Properties predicted by machine learning for possibly hypothetical materials (not simulated directly).

Calculations on a neutral O vacancy in Ca4Al6O12Te (I-43m) (O-rich) with ML-r2SCAN yield an E_f of 6.45 eV.

With ML-r2SCAN+rVV10, we obtain for a neutral missing S atom (v(S)) in triclinic Lu5GaS9 (P-1) (under sulfur-rich conditions) an E_f of 4.00 eV.

With ML-r2SCAN, we obtain for a neutral missing N atom (v(N)) in rhombohedral ThHfN2 (R-3m) (under nitrogen-rich conditions) an E_f of 4.18 eV.

With ML-r2SCAN, we obtain for a neutral missing F atom (v(F)) in cubic CdF2 (Fm-3m) (under fluorine-rich conditions) an E_f of 4.87 eV.

With ML-r2SCAN, we obtain for a neutral Ge vacancy in Hf3Ge7 (P6/mmm) (Ge-rich) an E_f of -0.21 eV.

With ML-r2SCAN, we obtain for a neutral missing Al atom (v(Al)) in tetragonal CuAlS2 (I-42d) (under aluminum-rich conditions) an E_f of 4.57 eV.

With ML-r2SCAN, we obtain for a neutral missing N atom (v(N)) in hexagonal Y3AlN2 (P6_3/mmc) (under nitrogen-rich conditions) an E_f of 4.39 eV.

Calculations on a neutral missing Li atom (v(Li)) in hexagonal Ca19Li8N7 (P6_3mc) (under lithium-rich conditions) with ML-r2SCAN yield an E_f of 0.57 eV.

With ML-r2SCAN, we obtain for a neutral missing Li atom (v(Li)) in orthorhombic Li3SnGe2 (Cmcm) (under lithium-rich conditions) an E_f of 1.12 eV.

Calculations on a neutral As vacancy in Ca4TiAs4 (P-1) (As-rich) with ML-r2SCAN yield an E_f of 3.66 eV.

Calculations on a neutral missing Sr atom (v(Sr)) in orthorhombic Sr2PbO4 (Pbca) (under strontium-rich conditions) with ML-r2SCAN+U yield an E_f of 9.22 eV.

With ML-r2SCAN+rVV10, we obtain for a neutral missing Na atom (v(Na)) in monoclinic Na2PaTe3 (C2/m) (under sodium-rich conditions) an E_f of 1.84 eV.

With ML-r2SCAN+rVV10, we obtain for a neutral missing Sn atom (v(Sn)) in monoclinic Ga3SnTe4 (C2/m) (under tin-rich conditions) an E_f of 0.99 eV.

Calculations on a neutral Sr vacancy in SrCaSc2O5 (P21) (Sr-rich) with ML-r2SCAN yield an E_f of 8.36 eV.

With ML-r2SCAN, we obtain for a neutral missing N atom (v(N)) in tetragonal Y4Bi2N (I4/mmm) (under nitrogen-rich conditions) an E_f of 3.36 eV.

Calculations on a neutral missing N atom (v(N)) in tetragonal Y4Ge2N (I4/mmm) (under nitrogen-rich conditions) with ML-r2SCAN yield an E_f of 3.71 eV.

With ML-r2SCAN+rVV10, we obtain for a neutral missing Be atom (v(Be)) in tetragonal Cu3BeS4 (I-42m) (under beryllium-rich conditions) an E_f of 3.97 eV.

With ML-r2SCAN+rVV10, we obtain for a neutral missing Te atom (v(Te)) in rhombohedral MgAlSbTe (R3m) (under tellurium-rich conditions) an E_f of 3.67 eV.

With ML-r2SCAN+rVV10, we obtain for a neutral missing Na atom (v(Na)) in monoclinic Na5SiP3 (P2_1/c) (under sodium-rich conditions) an E_f of 1.82 eV.

With ML-r2SCAN, we obtain for a neutral missing Pd atom (v(Pd)) in monoclinic ordered Si0.25Sn0.25Ge2.5Pd7 (C2/c) (under palladium-rich conditions) an E_f of 0.73 eV.

With ML-r2SCAN, we obtain for a neutral missing Fe atom (v(Fe)) in tetragonal Ti2FeB2 (P4/mbm) (under iron-rich conditions) an E_f of 2.33 eV.

With ML-r2SCAN+U, we obtain for a neutral O vacancy in CaV2O6 (P-1) (O-rich) an E_f of 2.97 eV.

With ML-r2SCAN, we obtain for a neutral missing Yb atom (v(Yb)) in trigonal Ac3Yb2RhO9 (P-3m1) (under ytterbium-rich conditions) an E_f of 7.76 eV.

With ML-r2SCAN, we obtain for a neutral missing Se atom (v(Se)) in trigonal CuCd2AlSe4 (P31m) (under selenium-rich conditions) an E_f of 2.13 eV.